Machine-learning estimates, not calculations

| Crystal | Symmetry | System | Functional | Remark | Result |
|---|---|---|---|---|---|
| monoclinic HfO2 | P21/c | interstitial Be next to interstitial vanadium (V, which isn't a vacancy) | ML-DFT-HSE06 | - | E_bind for (Be_i-vanadium_i)^•••• formed from Be_i^•• + vanadium_i^•• (energy released on pairing) -0.75 eV |
| indium gallium zinc oxide | P2/m | K_Ga-Sr_Zn, modeled as an ordered alloy | ML-predicted DFT-HSE06 | shallow levels aren't counted | (0/−) charge transition level below the CBM 1.7 eV |
| rutile stannic oxide | - | Br_i diffusion, q=-1 | ML-DFT-r2SCAN | - | migration barrier 0.34 eV |
| diamond-cubic carbon | - | Lu_i diffusion, q=+1 | surrogate DFT-r2SCAN | - | migration barrier 3.2 eV |
| magnesia | Fm-3m | N_O-Be_i | estimated DFT-HSE06 | - | E_bind for (N_O-Be_i)^• formed from N_O′ + Be_i^•• (energy released on pairing) 2.28 eV |
| β-Ga2O3 | C2/m | Mo on Ga's site next to interstitial Cr | surrogate DFT-HSE06 | - | E_bind for Fermi level in the middle of the gap (energy released on pairing) -0.65 eV |
| 4H-SiC | P63mc | F on Si's site next to S on C's site | estimated DFT-HSE06 | - | E_bind for neutral pair from neutral constituents (energy released on pairing) 4.53 eV |
| hexagonal lanthanum(III) oxide | - | Pd_i diffusion, q=0 | ML-predicted DFT-HSE06 | - | migration barrier 0.69 eV |
| zinc blende ZnS | - | F_S-V_Zn | surrogate DFT-HSE06 | - | E_bind for (F_S-V_Zn)′ formed from F_S^• + V_Zn′′ (energy released on pairing) 1.81 eV |
| alpha-quartz silicon dioxide | P3_221 | Nb_Si-F_i | surrogate DFT-HSE06 | - | E_bind for Fermi level at the valence band maximum (energy released on pairing) -0.28 eV |
| α-quartz GeO2 | P3121 | Si on Ge's site next to Sn on Ge's site | estimated DFT-HSE06 | shallow levels aren't counted | (+/0) charge transition level below the CBM 5.24 eV |
| α-aluminium oxide | R-3c | Be_Al-Ti_Al | surrogate DFT-HSE06 | shallow levels aren't counted | (0/−) charge transition level above the VBM 4.63 eV |